Q: What does ML-r²SCAN+rVV10 with HSE06 band edges give for Fm-3m Au(100) on I4/mmm Ca2ZnN2(001) (remark: this method failed a lab check)?
A: The electron barrier is 1.24 eV.

Q: What does ML-r2SCAN give for Ta2OsCoHf2 [C2/m, monoclinic]?
A: The estimated band gap is 0.00 eV.

Q: What does ML-r2SCAN give for Ba2IrPtZn [Imm2, orthorhombic]?
A: The plasma frequency is 3.54 eV.

Q: What does ML-HSE06 give for BaAl4Te7 [Pc, monoclinic]?
A: The electronic permittivity is 6.50.

Task: estimate the ML-r²SCAN+rVV10 with HSE06 band edges result for Pd(111) on a HfGeO4(001) substrate.
Answer: electron barrier 2.34 eV

Q: What does ML-r2SCAN give for a (001)-oriented Hf6C4As surface [Cmcm, orthorhombic]?
A: The work function is 3.62 eV.

Q: What does ML-r²SCAN+rVV10 give for glassy B80H17Hf3 (mass density 2.151 g cm⁻³) (remark: a learned potential made the glass)?
A: The formation energy is 0.10 eV/atom.

Task: estimate the ML-HSE06 result for Li2Cu4TaScS8 [P-42m, tetragonal].
Answer: energy of formation -0.98 eV/atom

Q: What does ML-r²SCAN+rVV10 with HSE06 band edges give for the NdS2(100) [P21/c]/Ca3WO6(001) [P21/c] heterointerface (remark: 4f levels left out)?
A: The valence offset (film less substrate) is 2.67 eV.

Q: What does ML-r2SCAN give for Nd16Sb15AlO56 [R-3m, rhombohedral]?
A: The energy of formation is -2.57 eV/atom.

Q: What does ML-r2SCAN give for Mo15O42(VO4)2 [R-3, rhombohedral] (remark: without LO-TO splitting)?
A: The top optical phonon is 1093 cm-1.

Task: estimate the ML-r2SCAN result for amorphous W53Fe47 (remark: a learned potential made the glass; the modulus is about 15% above a fully relaxed glass's).
Answer: Young's modulus 188 GPa

Task: estimate the ML-r2SCAN result for a dilute Ge solute in In [I4/mmm].
Answer: heat of solution from its element 0.75 eV

Task: estimate the ML-r2SCAN result for K3CaMg5Al3P8 [P1].
Answer: shear modulus 27.4 GPa

Task: estimate the ML-r²SCAN, averaged at 300 K, over all directions result for Cs4Tl2Ti2O7 [P21/c, monoclinic].
Answer: mean hole mass 6.0 mₑ

Q: What does ML-r²SCAN+rVV10 give for amorphous Si61Ca33Al6 oxynitride with 61% N (remark: a learned potential made the glass)?
A: The formation energy is -1.98 eV/atom.

Q: What does ML-r²SCAN with HSE06 band edges give for a F_{Se} center in CuZnGaSe3 [Cm, monoclinic] (optimal growth conditions for forming the defect) (remark: further charges may be stable)?
A: The formation energy with Fermi level in mid gap is 1.55 eV.

Task: estimate the ML-r2SCAN result for SrMg2F6 [P-31m, trigonal].
Answer: static permittivity 5.90

Task: estimate the ML-r²SCAN with HSE06 band edges result for a ScAg/N-terminated diamond(100) Schottky junction (remark: this method failed a lab check).
Answer: electron barrier 3.62 eV

Q: What does ML-r2SCAN give for Ca2Gd4Tm5B15O38 [P21/m, monoclinic]?
A: The energy of formation is -3.23 eV/atom.

Q: What does ML-r²SCAN+rVV10 give for NaIn7Br8Cl32 [R-3m, rhombohedral]?
A: The mean electron mass is 9.9 m_e.

Task: estimate the ML-r²SCAN with HSE06 band edges result for a CrSi/6H-SiC(0001) Schottky junction (remark: this method failed a lab check).
Answer: electron barrier 1.07 eV

Task: estimate the ML-r2SCAN result for CaZn3O4 [Pmn21, orthorhombic].
Answer: electronic permittivity 3.89

Q: What does ML-r²SCAN+rVV10 give for monolayer InSe on Ni(100)?
A: The unrelaxed work of separation is 1.88 J/m².

Q: What does ML-PBEsol give for a (10-13)-oriented La2In surface [P63/mmc, hexagonal]?
A: The surface energy is 0.90 J/m2.

Task: estimate the ML-HSE06 result for a (110)-oriented Cs2YbCl4 surface [I4/mmm, tetragonal] (from the bulk band edges).
Answer: ionization energy 4.11 eV

Q: What does ML-PBEsol give for a (100)-oriented Be3NiC2 surface [C2/c, monoclinic]?
A: The work function is 4.43 eV.

Task: estimate the ML-PBEsol+SOC result for IrZnGa [C2/c, monoclinic].
Answer: phonon-limited resistivity at 300 K 26.1 μΩ cm

Q: What does ML-r²SCAN on a learned potential's paths give for vacancy-mediated O self-diffusion in PbZr3O8 [P-1, triclinic] (ion charge: -2, path: the easiest)?
A: The migration barrier is 0.86 eV.

Task: estimate the ML-r2SCAN result for amorphous Eu46Ga36Ti18 oxide (remark: a learned potential made the glass).
Answer: formation energy -2.79 eV/atom

Q: What does ML-HSE06 give for NaSm3Se4 [Cmmm, orthorhombic] (remark: 4f levels left out)?
A: The estimated band gap is 0.00 eV.

Task: estimate the ML-r²SCAN+rVV10 with HSE06 band edges result for the Sr3As4(110) [Fdd2]/SrSnO3(010) [Pnma] heterointerface.
Answer: valence offset (film less substrate) 3.03 eV